# Approximate values from a learned model for materials that may not exist (not first-principles results)

a tetragonal YB4(001) contact to rhombohedral BaTiO3(11-20) was studied in ML-r2SCAN+rVV10 with HSE06 band edges (remark: this method failed a lab check), where its electron injection barrier equals 0.3 eV.